# Learned estimates of DFT results (not simulated directly)

LuY₁₇Gd₆O₃₆(001) slab in P1, No. 1 by ML-DFT-r2SCAN => surface energy γ 1.34 J m⁻²
Cu₂HgRhAu₂O₉ in P1̄, No. 2 by ML-r²SCANh => ε_s 14.4
Sr₂Bi₂O₅ in P3̄, No. 147 by ML-DFT-HSE06 => predicted bandgap energy 3.55 eV
Ta₃AlGa₄Ni₂B₁₂Rh₆ in Pmmn, No. 59 by ML-DFT-r2SCAN => bulk modulus K 241 GPa
Sr₃SiO₅ (110) deposited on La₂SiO₅ (010) by ML-r²SCAN+rVV10 with HSE06 band edges => VBO (Sr₃SiO₅ relative to La₂SiO₅) 1.25 eV
GdSn₂₂NbO₄₈ in Cmm2, No. 35 by ML-DFT-HSE06 => predicted bandgap energy 3.04 eV
MnF₂ (100) deposited on Ba₂ZnAs₂ (110) by ML-r²SCAN+rVV10 with HSE06 band edges => VBO (MnF₂ relative to Ba₂ZnAs₂) -3.26 eV
CaAlGeN₃ in P2₁, No. 4, Sb_Ge by ML-r²SCAN+rVV10 with HSE06 band edges (remark: further charges may be stable) => ε(+/0) − E_v 3.22 eV